1. K3Na6Ta5Te4S12 [P-421m, tetragonal]: ML-r2SCAN+rVV10 effective mass of electrons 2.54 m_0